- amorphous Zr90Y10 oxide: ML-r2SCAN with HSE06's shift (remark: a learned potential made the glass; this method failed a lab check) estimated Tauc gap 5.09 eV
- trigonal Ba2Sr4Ti3Sn3O18 [No. 143]: ML-r²SCAN (remark: without LO-TO splitting) highest zone-center phonon 796 cm⁻¹
- Cs6Cd2Si3Te9S4 [Cmc21], (010) surface: ML-r²SCAN ionization energy 3.80 eV
- tetragonal SnZrO4 [No. 109], Sb_Sn: ML-HSE06 (remark: further charges may be stable) transition level above valence band (+1/0) 3.74 eV
- Ru3In on amorphous Al2O3: ML-r²SCAN (remark: a learned potential made the glass) unrelaxed work of separation 0.79 J/m²
- In0.1875Ga0.8125Sb/CdSe on Ge(110): ML-HSE06+SOC (remark: this method failed a lab check) electron barrier from the first layer into the second -0.41 eV
- tetragonal TbPS4 [No. 142]: ML-r²SCAN electron effective mass 1.80 electron masses
- amorphous Si41Al37B22 oxide: ML-r²SCAN (remark: a learned potential made the glass) static dielectric constant 4.89
- Hf5AuCa2 [Pnma]: ML-r2SCAN+rVV10 estimated band gap 0.00 eV
- CsTlO2 [I-42d], (110) surface, from the bulk band edges: ML-HSE06 ionization energy 5.19 eV
- In0.375Al0.375Ga0.25N/In0.0625Al0.0625Ga0.875N, strained to ZnO (0001): ML-HSE06+SOC (remark: this method failed a lab check) hole barrier from the first layer into the second 0.09 eV
- monoclinic B2Cl4 [No. 14]: ML-rev-vdW-DF2 estimated band gap 3.93 eV
- monoclinic Cu(NH3)2CO3 [No. 14]: ML-r2SCAN+U+rVV10 electron effective mass 21.1 electron masses
- trigonal Hf6Sc12In2SnBi3 [No. 156]: ML-r²SCAN estimated band gap 0.00 eV
- Li2Cu(NO3)4 [P-1]: ML-r2SCAN and HSE06 static dielectric constant 4.90
- amorphous Si24.6P4.7Al4O66.8: ML-r²SCAN (remark: a learned potential made the glass) static dielectric constant 4.05